Learned estimates of DFT results for possibly hypothetical materials

ML-r2SCAN+rVV10 predicts that Rh(111) on Si-ended W5Si3(110) (W5Si3 structure) (remark: this method failed a lab check) has an interfacial work of separation of 4.51 J/m2.

ML-r2SCAN meta-GGA predicts that an amorphous SiO₂/HfO₂ gate stack with 50% Gd–50% Sc oxide dipole layer (remark: a learned potential made the glass; this method failed a lab check; the HfO2 is largely crystalline) has a ΔVT of -0.297 V.

ML-HSE06 hybrid DFT gives amorphous Si69La18Y13 oxide (remark: a learned potential made the glass) an estimated gap with tail states of 5.84 eV.

ML-r2SCAN meta-GGA gives ZnIr₄P₃ [P4/mmm] a G of 74 GPa.